Estimates, from a fitted model

compound | ML-estimated band gap [electronvolts]
B6Ba3O24Pr8: 5.18
Cs2P2S6Sn: 2.78
Ag0.85Hg2I0.15NO5: 2.76
Ba3BiO12P3: 4.01
As3EuZn3: 0.95
DyO8SmV2: 3.56
tetragonal BaH4N2 (I4_1/amd, No. 141): 3.69
AsBaGa2NbO5: 1.54
BaS8W6: 0.61
F7HNbORb3: 5.23
tetragonal O4Sr2Zr (I4/mmm, No. 139): 5.11
Ca4CoO8Sb: 2.20
orthorhombic AgNbO7S2 (Cmcm, No. 63): 3.00
H2S5Zn6: 3.12
CdSe4: 1.54
Sr7Ti2MnP6N18: 2.33
LiGaS0.1Se1.9O6: 5.37
MnMg0.5Zn0.5Si2N4: 3.81
I4/mcm Tl0.69In0.8Sn0.31Se2: 1.61
P2S7Sn: 2.36
NaIn0.91Fe0.09O2: 3.03
cubic InO3Tl3 (P2_13, No. 198): 1.90
Sc1.9In0.1HgS4: 1.71
GeLaRbSe4: 2.48